Learned estimates of DFT results for real and hypothetical materials (not calculations)

ML-r²SCAN+rVV10 with HSE06 band edges run on single-layer phosphorene/antimony (01-12) (remark: this method failed a lab check) finished: electron barrier = 0.50 eV
ML-r²SCAN+rVV10 with HSE06 band edges run on single-layer indium monoselenide/iron (110) (remark: this method failed a lab check) finished: electron barrier = 0.65 eV
ML-r²SCAN+rVV10 with HSE06 band edges run on single-layer bismuth oxybromide/iridium (111) (remark: this method failed a lab check) finished: electron barrier = 0.02 eV
ML-r²SCAN+rVV10 with HSE06 band edges run on single-layer zirconium nitride chloride/bismuth (0001) (remark: this method failed a lab check) finished: electron barrier = 0.19 eV
ML-r²SCAN+rVV10 with HSE06 band edges run on single-layer zirconium nitride chloride/molybdenum disilicide (110) (remark: this method failed a lab check) finished: electron barrier = 0.11 eV
ML-r²SCAN+rVV10 with HSE06 band edges run on single-layer molybdenum disulfide/magnesium (0001) (remark: this method failed a lab check) finished: electron barrier = 0.39 eV
ML-r²SCAN+rVV10 with HSE06 band edges run on single-layer zirconium disulfide/antimony (01-12) (remark: this method failed a lab check) finished: electron barrier = 0.27 eV
ML-r²SCAN+rVV10 with HSE06 band edges run on single-layer WSi2N4/zirconium (10-10) (remark: this method failed a lab check) finished: electron barrier = 0.23 eV
ML-r²SCAN+rVV10 with HSE06 band edges run on single-layer platinum disulfide/PtTe (remark: this method failed a lab check) finished: electron barrier = 0.83 eV
ML-r²SCAN+rVV10 with HSE06 band edges run on single-layer α-In2Se3 (tetrahedral indium down)/magnesium (0001) (remark: this method failed a lab check) finished: electron barrier = 0.07 eV
ML-r²SCAN+rVV10 with HSE06 band edges run on single-layer bismuth oxychloride/niobium carbide (100) (remark: this method failed a lab check) finished: electron barrier = -0.45 eV
ML-r²SCAN+rVV10 with HSE06 band edges run on single-layer hafnium diselenide/ruthenium (11-20) (remark: this method failed a lab check) finished: electron barrier = 0.40 eV
ML-r²SCAN+rVV10 with HSE06 band edges run on single-layer lead iodide/ruthenium dioxide (110) (remark: this method failed a lab check) finished: electron barrier = 1.17 eV
ML-r²SCAN+rVV10 with HSE06 band edges run on single-layer arsenene/vanadium nitride (100) (remark: this method failed a lab check) finished: electron barrier = 0.35 eV
ML-r²SCAN+rVV10 with HSE06 band edges run on single-layer lead iodide/lead (110) (remark: this method failed a lab check) finished: electron barrier = -0.28 eV
ML-r²SCAN+rVV10 with HSE06 band edges run on single-layer MoSSe (Se side down)/tungsten disilicide (110) (remark: this method failed a lab check) finished: electron barrier = 0.70 eV